To the reader: each result here is what a machine-learned model estimates the named functional would give, not a calculation or measurement. Some random noise has been added.

Using surrogate HSE06 hybrid DFT, we find that the pairing energy (> 0 is attractive) for neutral defects for Zr in an interstitial position paired with Pd in an interstitial position in corundum (Al2O3) is 2.94 eV.
The surrogate r2SCAN meta-GGA number for the minimum segregation energy (interface minus semiconductor interior, at the most favourable site) of Be occupying one Ge site sitting between the Mo3Si film and the Ge(110) surface (remark: an idealized interface) is about -1.0 eV.
For B occupying one Si site at the interface of Si(111) with an overlayer of Mg (remark: an idealized interface), the segregation energy (final minus initial energy as the dopant leaves the semiconductor interior for the best interface site) expected from surrogate r2SCAN meta-GGA is about -0.3 eV.
The Eb for neutral pair from neutral constituents (energy released on pairing) that surrogate HSE06 hybrid DFT assigns to the (C_P–Sb_P) defect complex in zinc-blende gallium phosphide is 0.2 eV.
When one Pt atom in an interstitial position at the interface of Si(001) with an overlayer of a-Mg0.8Al0.2O1.1 (remark: an idealized interface; a learned potential made the glass) is treated with surrogate r2SCAN meta-GGA, the interface segregation energy (referenced to the dopant inside the semiconductor, negative if the best interface site attracts it) is -0.6 eV.
Surrogate r2SCAN+rVV10 | the interface between Sr(001) and Zr-terminated ZrB2(0001) containing S impurities at 8.7e14 cm⁻² (remark: this method has passed no lab check, and failed one on pairs that react) | interfacial work of separation | 1.0 J/m^2
Within the surrogate HSE06 hybrid DFT approximation, the binding energy (energy released on pairing) for neutral defects for Co on Zn's site next to Na on Zn's site in zinc-blende ZnS (F-43m) takes the value 3.14 eV.
For a vacancy on the O sublattice complexed with a B interstitial in θ-Al<sub>2</sub>O<sub>3</sub>, the E<sub>bind</sub> (energy cost of separating the pair) for neutral pair from neutral constituents expected from surrogate HSE06 hybrid DFT is about 3.8 eV.
